- P3121 Te(10-10) covered by Pnma CaTiO3(100): ML-r2SCAN+rVV10 shortest distance across 2.8 Å
- Co2CdSiS4 in No. 121: ML-DFT-r2SCAN hole polaron binding 29 meV
- Sr2AlCu4O8 in No. 65: ML-r2SCAN+U largest spin moment within a sphere 0.6 μB
- La2Rh3ZnIn4 in No. 115: ML-DFT-r2SCAN plasmonic quality −ε1/ε2 at 633 nm 0.2
- ScNiP in No. 62: ML-DFT-r2SCAN interband ε2 (1.25 eV) 22
- Sr2Fe2SiBi2O10 in No. 15, temperature: 300 K: ML-DFT-r2SCAN median speed (heat carriers) 2.0 km/s
- Li3Na2Ni2AsO8 in No. 35: ML-r2SCAN+U largest atomic moment 1.3 μB
- NaSbF6 in No. 148: ML-r2SCAN+rVV10 cohesive energy 3.9 eV/atom
- Ba2MgB2S6 in No. 164: ML-r2SCAN + spin-orbit coupling conduction spin splitting coefficient α 0.000 eV Å
- La2Cu3Nb4Si in No. 115: ML-DFT-r2SCAN interband ε2 (1 eV) 42
- Sc2RuGa3 in No. 194: ML-DFT-r2SCAN interband ε2 (1.25 eV) 27
- Ba2Mn2Zn5Ge4 in C2/m: ML-r2SCAN+rVV10 largest atomic moment 4 μB
- Ti4Co2Pt3 in No. 164: ML-DFT-r2SCAN resistivity times mean free path along best axis 22 ×10⁻¹⁶ Ω m²
- Sr5LaMg6 in No. 71: ML-DFT-r2SCAN interband ε2 (1.5 eV) 12
- NiAl6Si2 in No. 189: ML-DFT-r2SCAN mean interband ε2 from 800 to 2500 nm 49
- Sc2Pt2Ag15 in No. 6: ML-DFT-r2SCAN width of hyperbolic range 0.00 eV
- Li4SrSi3O9 in No. 15: ML-DFT-HSE06 estimated band gap with spin-orbit coupling 6.9 eV
- Sr3BeRhO6 in No. 167: ML-DFT-r2SCAN interband ε2 (0.5 eV) 1.4
- RaPd2F6 in No. 139: ML-DFT-r2SCAN hole mass (in the ab plane) 2.1 m_e
- La4Ca2O9 in No. 1: ML-DFT-r2SCAN largest thickness coupling k2 1.4 %
- MgSn2S3 in No. 71: ML-r2SCAN and r2SCAN+rVV10 birefringence 0.69
- TaCrRuPd in R-3m: ML-DFT-r2SCAN plasmonic quality −ε1/ε2 at 633 nm 0.0
- YTaO4 in No. 13, nitrogen replacing oxygen (N(O)): ML-r2SCAN with HSE06 band edges (remark: further charges may be stable) transition level below conduction band (0/-1) 3.7 eV
- Ni2CuGe2O7 in No. 18: ML-r2SCAN+U shifted to the HSE06 gap efficiency of an ideal solar cell 0.5 μm thick by direct absorption 1 %
- C6H6BeN8O4 in No. 14: ML-r2SCAN+rVV10 shifted to the HSE06 gap refractive index at 589 nm 1.8
- Ba2Ca2La in No. 139: ML-DFT-r2SCAN elastic constant (C66) 8 GPa
- Ag8ZnGa2 in No. 12: ML-DFT-r2SCAN absorption of a small sphere in water (700 to 1350 nm) 2.2 μm²/μm³
- Au2SnTe2 in R-3m: ML-r2SCAN+rVV10 states at the Fermi level 0.24 per eV per atom
- La3Ag2Nb3 in No. 63: ML-DFT-r2SCAN interband ε2 (3 eV) 13
- Ca8Fe2Ru2O13 in C2/m: ML-r2SCAN+U distance to the next conduction band of its spin 0.0 eV
- Sr12Mn2Ni3Pd2 in P1: ML-DFT-r2SCAN Young's modulus 30 GPa
- Nb4SbMo2C5 in No. 38: ML-DFT-r2SCAN transverse sound speed 3.9 km/s